Estimates, from a fitted model

For each compound: ML-estimated Debye temperature Θ_D [kelvins]; ML-estimated bulk modulus [GPa]
Pt<sub>2</sub>AsP<sub>2</sub>, 309 171
Sr<sub>2</sub>CuTe<sub>0.07</sub>W<sub>0.93</sub>O<sub>6</sub>, 362 140
thallium silver bromide (Tl<sub>0.02</sub>Ag<sub>0.98</sub>Br), 148 37.9
ZrTiNbVS, 370 146
potassium manganese copper arsenide (K<sub>0.0196</sub>Mn<sub>0.96</sub>Cu<sub>0.9604</sub>As), 264 71
La-Pb-In compound LaPbIn, 194 54
Al<sub>1.01</sub>Ge<sub>0.4752</sub>Sn<sub>0.0198</sub>Ni<sub>0.495</sub>, 422 112
P<sub>10</sub>SnCu<sub>4</sub>, 416 75
Sr-Mn-Pt-Sn compound Sr<sub>2</sub>MnPtSn<sub>2</sub>, 221 57
Ce<sub>2</sub>(MoO<sub>4</sub>)<sub>3</sub> (C2/c), 325 63
indium lead sulfide (In<sub>0.1</sub>Pb<sub>0.9</sub>S), 186 44.2
Mo-Nb-Ti-V compound MoNb<sub>9</sub>TiV, 294 174
Gd-Ti-Co compound GdTi<sub>4</sub>Co, 281 90
Au0.4Pt0.6Te2, 188 57
lithium platinum silicide (Li<sub>2</sub>Pt<sub>3</sub>Si), 271 160
Mg<sub>20</sub>SbMo<sub>4</sub>, 343 55